Machine-learning estimates, not calculations

According to estimated r2SCAN+rVV10, a P6_3/mmc Zr2InN(0001)/R-3m RbNdSe2(10-14) stack (remark: this method failed a lab check: work of separation) has a work of separation W_sep of 1.41 J/m².

According to estimated r2SCAN+rVV10, an I4/mcm Mo2B(001)/Fm-3m Ag(110) stack has a work of separation W_sep of 2.74 J/m².

At the estimated r2SCAN+rVV10 level, an Im-3m Nb(111)/P6_3/mmc Ta2GaC(0001) stack shows a work of separation W_sep of 4.31 J/m².

According to estimated r2SCAN+rVV10, rhenium diboride-type ReB2(11−20) with a Pb(001) overlayer (remark: this method has passed no lab check, and failed one on pairs that react) has a work of separation W_sep of 1.98 J/m².

At the estimated r2SCAN+rVV10 level, Pd(111) on Si-ended V3Si(111) (A15 structure) (remark: this method has passed no lab check, and failed one on pairs that react) shows a work of separation W_sep of 4.49 J/m².

At the estimated r2SCAN+rVV10 level, a P2_13 PdGa(110)/Cmcm SrSn(010) stack shows a work of separation W_sep of 1.7 J/m².

At the estimated r2SCAN+rVV10 level, a P-3m1 Ta2C(0001)/P6_3/mmc Mo2GaC(0001) stack shows a work of separation W_sep of 6.82 J/m².

At the estimated r2SCAN+rVV10 level, a Pm-3m Pd3Sn(100)/P-3m1 CaI2(0001) stack (remark: this method failed a lab check: work of separation) shows a work of separation W_sep of 0.69 J/m².

At the estimated r2SCAN+rVV10 level, a Fm-3m Pd(110)/P6_3/mcm Hf5Si3(10-10) stack shows a work of separation W_sep of 5.41 J/m².

According to estimated r2SCAN+rVV10, I4/mmm Pt2Si(101) on Pnma CaH2(001) (remark: this method failed a lab check: work of separation) has a work of separation W_sep of 1.61 J/m².

At the estimated r2SCAN+rVV10 level, F-43m BP(110) on Cmc21 ZrGeTe4(010) shows a work of separation W_sep of 0.28 J/m².

At the estimated r2SCAN+rVV10 level, a P6_3/mmc NbSe2(0001)/Pm-3n Nb3Te(110) stack shows a work of separation W_sep of 2.45 J/m².

At the estimated r2SCAN+rVV10 level, a P4/mmm FePt(001)/P6_3/mcm Zr5Ge3(10-10) stack shows a work of separation W_sep of 4.54 J/m².

At the estimated r2SCAN+rVV10 level, an Im-3m Na(110)/Pnma YF3(010) stack (remark: this method failed a lab check: work of separation) shows a work of separation W_sep of 0.42 J/m².

According to estimated r2SCAN+rVV10, a P6_3/mmc Sm(0001)/Pm-3m BaMoO3(111) stack has a work of separation W_sep of 3.11 J/m².

According to estimated r2SCAN+rVV10, litharge-type PbO(001) with a CuZn(110) overlayer (remark: this method failed a lab check: a work of adhesion's change between two substrates) has a work of separation W_sep of 0.53 J/m².

According to estimated r2SCAN+rVV10, a P6_3/mmc Be(0001)/Fm-3m CaF2(110) stack (remark: this method failed a lab check: work of separation) has a work of separation W_sep of 0.53 J/m².

At the estimated r2SCAN+rVV10 level, a P6_3/mmc Ta2GaC(0001)/P6_3/mmc Tm(0001) stack shows a work of separation W_sep of 3.82 J/m².

According to estimated r2SCAN+rVV10, Pm-3m LaPd3(111) on Fm-3m K2O(111) (remark: this method failed a lab check: work of separation) has a work of separation W_sep of 0.94 J/m².

According to estimated r2SCAN+rVV10, P42/mnm MgH2(100) on P42/mnm TiO2(110) has a work of separation W_sep of 1.09 J/m².

According to estimated r2SCAN+rVV10, an I-42d AgInSe2(110)/Pnma LaLuO3(100) stack has a work of separation W_sep of 1.07 J/m².

At the estimated r2SCAN+rVV10 level, a Pm-3m HfIr3(100)/P4/nmm AgLaOS(001) stack (remark: this method failed a lab check: work of separation) shows a work of separation W_sep of 2.6 J/m².

At the estimated r2SCAN+rVV10 level, a P6_3/mcm Y5Ge3(0001)/P6_3/mmc Ti3AlC2(0001) stack shows a work of separation W_sep of 3.23 J/m².

At the estimated r2SCAN+rVV10 level, a Pm-3m MgAg(111)/P4/mmm TiAl(001) stack shows a work of separation W_sep of 2.87 J/m².

According to estimated r2SCAN+rVV10, a P6_3/mmc Er(10-10)/R-3m RbSmS2(0001) stack (remark: this method failed a lab check: work of separation) has a work of separation W_sep of 0.23 J/m².

According to estimated r2SCAN+rVV10, a R-3m CuInO2(01-12)/F-43m ZnSe(100) stack has a work of separation W_sep of 0.65 J/m².

According to estimated r2SCAN+rVV10, P63/mmc CaIn2P2(10-10) on F-43m TiCoSb(110) has a work of separation W_sep of 1.44 J/m².

At the estimated r2SCAN+rVV10 level, a Pm-3m PdCu3(100)/P6_3/mmc Ti(10-10) stack shows a work of separation W_sep of 4.22 J/m².

According to estimated r2SCAN+rVV10, a P-4m2 InGaP2(112) [zincblende (110)]/Fddd RuAl2(111) stack has a work of separation W_sep of 1.72 J/m².

At the estimated r2SCAN+rVV10 level, a P-6m2 WN(10-10)/C222_1 BaNb2O6(021) stack (remark: this method failed a lab check: work of separation) shows a work of separation W_sep of 0.38 J/m².

At the estimated r2SCAN+rVV10 level, a P-62m Pt2Ge(10-11)/Fm-3m Al(111) stack shows a work of separation W_sep of 3.44 J/m².

At the estimated r2SCAN+rVV10 level, a Fm-3m NiSi2(110)/I-42d CuInS2(110) stack (remark: this method failed a lab check: work of separation) shows a work of separation W_sep of 1.31 J/m².